# Surrogate-model predictions for materials that may not exist (not simulated directly)

[ML-HSE] triclinic Be3GaO7RuH [P1]: estimated band-gap energy = 2.37 eV
[ML-r²SCAN+U] triclinic CuSO4 [P1]: modulus of elasticity in shear = 25.5 GPa
[ML-r²SCAN] Tl3Al/a-SiO2 interface (remark: a learned potential made the glass; this method failed a lab check): effective gate work function φ_m,eff = 3.72 eV
[ML-r²SCAN+rVV10, quasi-harmonic to first order] tetragonal ZnSiAs2 [I-42d]: average linear CTE at 300 K (r2SCAN) = 6.2 ×10⁻⁶ K⁻¹
[ML-r²SCAN] W2Pb [P63/mmc], (10-10) surface: workfunction = 4.21 eV
[ML-DD-RSH-CAM] orthorhombic Ta3LaO9 [Pnma], W substitutional on Ta (WTa) (remark: further charges may be stable): acceptor level (0/−) above E_v = 3.95 eV
[ML-r²SCAN] trigonal AuPd9Ni6Fe4In2 [P312]: Drude plasma frequency = 4.69 eV
[ML-HSE06 on a learned potential's paths] rhombohedral ScFeO3 [R3c], Sc interstitial migration, ion charge: 2, path: the easiest: activation barrier for hopping = 1.87 eV
[ML-GGA-PBEsol] CaScAu2Si2 [P-6m2], (0001) surface: surface energy per unit area = 1.21 J/m^2
[ML-r²SCAN] orthorhombic GaInPt [Cmce]: modulus of elasticity in shear = 39.9 GPa
[ML-r²SCAN] hexagonal TeMo3S3 [P63/m]: direction-averaged coefficient of linear thermal expansion (CLTE) at 300 K = 10.9 ×10⁻⁶ K⁻¹
[ML-r²SCAN] orthorhombic CuYSrSeS2(010) slab [Cmcm]: VBM depth below vacuum = 2.75 eV
[ML-r²SCAN] La2PdGa10 [I4/mmm]: formation enthalpy = -0.57 eV per atom
[ML-r²SCAN] monoclinic MnAg4Sb2S6(10-2) slab [P21/c]: surface energy per unit area = 0.35 J/m^2
[ML-r²SCAN] orthorhombic VO2F [Imma]: effective mass of holes = 2.17 m_e
[ML-r²SCAN] hexagonal Al3PtRh2Sc3 [P-62m]: modulus of elasticity in shear = 32.5 GPa
[ML-r²SCAN+U] tetragonal CrNiLiF6 [P42nm], for T = 300 K: isotopically pure lattice thermal conductivity = 6.1 W m-1 K-1
[ML-r²SCAN] hexagonal CoCa6N5(10-12) slab [P63/mcm], from the bulk band edges: VBM depth below vacuum = 2.54 eV
[ML-r²SCAN] tetragonal TiMnLi2S4 [I-42m], for T = 300 K: isotopically pure lattice thermal conductivity = 7.7 W m-1 K-1
[ML-HSE] C7H12O2 [P21]: electronic dielectric constant = 2.36
[ML-r²SCAN] La2Rh5B4 [Fmmm]: room-temperature resistivity = 44.4 μΩ cm
[ML-r²SCAN+rVV10] non-crystalline Ge29Mg29Te42 (remark: a learned potential made the glass): density = 4.73 g/cc
[ML-HSEsol] CsKLiPuAgO4 [P1]: formation enthalpy = -1.94 eV per atom
[an ML model of the study of a defect (r²SCAN+rVV10, against HSE06's band edges, with one trapped carrier's self-interaction removed)] Mg4TeSe3 [P-43m], Pm on Mg's site (remark: further charges may be stable): defect formation energy (DFE) with E_F at the center of the band gap, under defect-favoring growth conditions = 0.68 eV